All results below come from a machine-learned surrogate that estimates what the named method would give; none is a calculation or measurement. Some random noise has been added.

Entry for an interstitial Ru atom next to one Nb atom in an interstitial position in fluorite CaF2: ML-predicted HSE06 pair dissociation energy (energy needed to split the neutral pair into isolated neutral defects) = 1.45 eV.
We consider C at a site normally held by O and the Br_O substitutional defect side by side in SrTiO3, for which the ML-predicted HSE06 neutral complex binding energy is 2.47 eV.
What does ML-predicted HSE06 give for the pairwise binding energy of a single vanadium interstitial and interstitial W on neighbouring sites in SiGe (F-43m) (remark: all defects neutral)? 0.4 eV.
Our ML-predicted HSE06 estimate of the binding energy for an interstitial Cr atom in the first coordination shell of one Na atom in an interstitial position in germanium (remark: all defects neutral) is 0.94 eV.
For reference, the ML-predicted r2SCAN+rVV10 work of adhesion (energy per area to part the interface into relaxed surfaces, leaving the impurity where the energy is lower) for an interface holding 8.6 atoms of O per square nanometre between AgMg(110) and rhombohedral MoB2-type MoB2(10-14) (remark: this method has passed no lab check, and failed one on pairs that react) is about 2.2 J/m2.
In the case of the Y5Sn3/Si(001) interface with interstitial Ni (remark: an idealized interface), the solute segregation energy (energy with the dopant at its preferred interface site less that with it in the semiconductor) from ML-predicted r2SCAN is about -1.55 eV.
The ML-predicted HSE06 result for the neutral-pair binding energy of the first-neighbour pair formed by an added Zr atom on top of the layer and the vanadium adatom in monolayer MoS2 is about 2.73 eV.
This section concerns the Ni interstitial placed at the TaN-on-Ge(001) interface (remark: an idealized interface), whose dopant segregation energy in ML-predicted r2SCAN is -1.59 eV.
The table lists the ML-predicted HSE06 defect-pair binding energy (all species neutral, positive for attraction) for an interstitial Cr atom and substitutional Nb on the Si site side by side in SiGe, ordered as zinc blende (the real alloy is random) as 1.83 eV.
[ML-predicted r2SCAN] The best-site segregation energy for the amorphous Sc0.9Hf0.1O1.55/Si(001) heterointerface hosting the W_i defect (remark: an idealized interface; a learned potential made the glass) is 0.0 eV.
Checked the ML-predicted r2SCAN+rVV10 relaxed adhesion energy (work per area to split the interface, minimized over which surface keeps the impurity) for an overlayer of TiAl(101) on polar orthorhombic hafnia-type ZrO2(210) with Cl at 2.6 atoms per nm² at the buried interface (remark: this method failed a lab check: a work of adhesion's change between two substrates) and got 0.8 J/m2.
The short answer is that the ML-predicted r2SCAN film-substrate work of separation (including relaxation, with the impurity remaining on the surface where it is more stable) for the Co(0001)/N-ended δ-MoN-type MoN(11-20) stack with 6.3 atoms/nm² of O between the layers (remark: not checked against measurements) is about 1.0 J/m2.
With ML-predicted r2SCAN, the relaxed interfacial work of separation for the Bi(0001)/wurtzite-type GaN(10-10) interface with a sheet density of 1.1e15 S atoms per cm² (remark: not checked against measurements) is 0.3 J/m².
For B at a site normally held by Si at the plane of contact between Pt2Si (ThH2 type) and SiGe(110) (remark: an idealized interface), the interface segregation energy expected from ML-predicted r2SCAN is 0.5 eV.
The table lists the ML-predicted HSE06 binding energy (neutral pair relative to its separate neutral parts, positive if bound) for the Cu_Ge substitutional defect with one Al atom in place of a host Ge atom as its nearest neighbour in germanium as 0.1 eV.
Question: For Y(0001) on YF3(010) (β-YF3 structure) with 10.8 S atoms per square nanometre trapped beneath the film (remark: this method failed a lab check: a work of adhesion's change between two substrates), what is the relaxed separation work in ML-predicted r2SCAN+rVV10? Answer: 0.37 J/m².
For N occupying one Si site located at the SiGe(001)/Ag (fcc) boundary (remark: an idealized interface), ML-predicted r2SCAN gives the segregation energy (final minus initial energy as the dopant leaves the semiconductor interior for the best interface site) as about -1.5 eV.
